Properties predicted by machine learning for possibly hypothetical materials (not first-principles results)

ML-r2SCAN+rVV10 predicts that MoSi2N4 monolayer on a VN(100) electrode has an energy per unit area to separate the interface into unrelaxed slabs of 0.44 J/m².